A fitted model's guesses for real and hypothetical materials (not first-principles results):

ML-r2SCAN+rVV10 run on ordered Rb₂Te₀.₅Se₀.₅ (P2₁/m) finished: estimated direct-gap volume deformation potential aV = -2.0 eV
ML-r2SCAN run on GdSc₃O₆ (P-1) finished: magnetization = 0.01 T
ML-r2SCAN run on Ba₃CdO₄ (Cmmm) finished: S-wave velocity VS = 2.3 km s⁻¹
ML-r2SCAN run on Zr₃Ir₂SZnGa₂ (Amm2) finished: interband part of Im ε(ω) at a photon energy of 1 eV = 29
ML-r2SCAN run on Ba₃Ta₂O₈ (C2/c) finished: electron polaron binding energy = 211 meV
ML-r2SCAN run on Gd₄Er₂Te₂N₃ (P4mm) (remark: 4f moments left out) finished: unsigned degree of spin polarisation at EF = 2 %
ML-r2SCAN+rVV10 run on TlTbTe₂ (R-3m) finished: minimum phonon thermal conductivity = 0.34 W/mK
ML-r2SCAN+rVV10 run on Rb4AtBr2Cl (Imma) finished: cohesive energy Ec including the spin-orbit interaction = 2.9 eV per atom